Estimates from a network trained on simulations (not simulated directly).

According to ML-r2SCAN+rVV10, amorphous 74.1Nb2O5-11.1Ta2O5-14.8BaO (mol%) (remark: a learned potential made the glass) has a volumetric mass density of 4.71 g/cm³.
At the ML-r2SCANh level, Re3PmO12 [Pnnm] shows a high-frequency dielectric constant ε∞ of 2.68.
According to ML-r2SCAN+rVV10 with HSE06 band edges, the ZrC (100)/MgO (100) interface (remark: this method failed a lab check) has a Schottky barrier Φn of 3.52 eV.
At the ML-hybrid DFT (HSE06) level, Zn2GeSiBN5 [P21212] shows a predicted energy band gap of 4.08 eV.
At the ML-HSE06 on a learned potential's paths level, migration of the fluorine vacancy in zinc fluoride [I4_1/amd] (ion charge: -1, path: the easiest) shows a diffusion energy barrier of 0.33 eV.
According to ML-DD-RSH-CAM, chromium incorporated on the niobium sublattice (CrNb) in lutetium niobate [C2/c] (remark: further charges may be stable) has an acceptor ionization energy (0/−1) of 2.44 eV.
According to ML-DFT (r2SCAN), GaIrAg2 [I4/mmm] has a predicted energy band gap of 0.00 eV.
At the ML-r2SCAN with hybrid band edges level, an a-Tm0.8Ti0.2O1.6/GaN gate stack (remark: a learned potential made the glass; this method failed a lab check; 4f levels left out) shows a conduction band offset Ec(insulator) − Ec(semiconductor) of 1.39 eV.
According to ML-DFT (r2SCAN), TiGd2N3 [P-3m1] has a shear modulus of 129 GPa.
According to ML-DFT (r2SCAN), GaInO3 [C2/c] (T/K = 300) has an isotopically pure lattice thermal conductivity of 13.9 W m⁻¹ K⁻¹.
According to ML-r2SCAN with HSE06 band edges, NbIr on a GaN (10-10) substrate (remark: this method failed a lab check) has a Schottky barrier Φn of 0.85 eV.
According to ML-r2SCAN+rVV10, a neutral thallium monovacancy (VTl) in PbTl4Te3 [I4/mcm] (thallium-rich environment) has a defect formation enthalpy ΔHf of 0.81 eV.
According to ML-r2SCAN+rVV10, TiGaSe3(2 0 3) [Pnma] has a surface energy γ of 0.39 J m⁻².
At the ML-hybrid DFT (HSE06) level, nickel incorporated on the calcium sublattice (NiCa) in monocalcium aluminate [P2_1/m] (remark: further charges may be stable) shows an acceptor ionization energy (0/−1) of 4.27 eV.
According to ML-hybrid DFT (HSE06), Ca vacancy in CaSeO3 [Pnma] (remark: further charges may be stable) has a (+1/0) defect level above the top of the valence band of 0.42 eV.
At the ML-DFT (r2SCAN) level, the dilute limit of Mg doping in face-centered cubic palladium shows a solution energy relative to the elemental solute of -2.21 eV.
At the ML-HSE06 on a learned potential's paths level, migration of the mercury vacancy in mercury titanate [R-3] (ion charge: 2, path: the easiest) shows a diffusion energy barrier of 0.63 eV.
At the ML-DFT (r2SCAN) level, Y5Sn3 on a Si (001) substrate, with segregated Zr shows a γ_int of 0.09 J m⁻².
At the ML-DFT (r2SCAN) level, V6WRu5 [Cmmm] shows a predicted energy band gap of 0.00 eV.
According to ML-r2SCAN+rVV10, amorphous Sn4Ge7Te89 (remark: a learned potential made the glass) has a volumetric mass density of 5.72 g/cm³.
At the ML-hybrid DFT (HSE06) level, amorphous Ga29Te61S10 (remark: a learned potential made the glass) shows a predicted band gap excluding tail states of 1.47 eV.
At the ML-hybrid DFT (HSE06) level, LaGa3P4 [P-43m] shows a high-frequency dielectric constant ε∞ of 10.5.
According to ML-r2SCAN+rVV10 with HSE06 band edges, ZnO (10-10) covered by WSe2 (0001) has a valence band offset Ev(film) − Ev(substrate) of 1.43 eV.
At the ML-DD-RSH-CAM level, silicon incorporated on the nitrogen sublattice (SiN) in Ta2CeSr2N6 [I4/mmm] (remark: further charges may be stable) shows a (+1/0) defect level above the top of the valence band of 1.23 eV.
According to ML-DFT (r2SCAN), Lu2MgF8 [C2/m] has a hole effective mass of 7.7 m_e.
At the ML-r2SCAN+rVV10 with HSE06 band edges level, the Pd (111)–HfO2 (−111) (baddeleyite structure) interface shows a Schottky barrier Φn of 2.62 eV.
According to an ML model of a dielectric-dependent hybrid with spin–orbit coupling, LaxBi1−xLuO3 (x = 0.5)/KTaO3, strained to KTaO3 (001) (remark: this method failed a lab check) has a conduction band offset Ec(second layer) − Ec(first layer) of -1.28 eV.
At the ML-DFT (r2SCAN) level, YScMg6 [P4/mmm] shows a bulk modulus of 43.7 GPa.
At the ML-DFT (r2SCAN) level, AgPtPSe2 [Cmc21] shows a ħω_p of 0.45 eV.
According to ML-DFT (r2SCAN), Mg4Rh7Hf3 [C2/m] has a ħω_p of 3.47 eV.
At the ML-r2SCAN with HSE06's shift level, amorphous Si0.55Mg0.4B0.05O0.923N0.434 (remark: a learned potential made the glass; this method failed a lab check) shows a predicted Tauc gap of 5.20 eV.
According to ML-hybrid DFT (HSE06), the (100) surface of NaCdF3 [Pm-3m] (from the bulk band edges) has a valence band maximum below the vacuum level of 7.97 eV.